1. Al₆Sb₃Te₃Pb₃O₂₈ (#163): ML-r2SCAN meta-GGA ratio of bulk modulus to shear modulus 2.0
2. Fe₃Zn₈ (#12): ML-r2SCAN meta-GGA ratio of bulk modulus to shear modulus 2.4
3. Mg₃Ge₄As₂P₆ (#115): ML-r2SCAN meta-GGA ratio of bulk modulus to shear modulus 1.9
4. SmRhN₂ (#38): ML-r2SCAN meta-GGA ratio of bulk modulus to shear modulus 2.2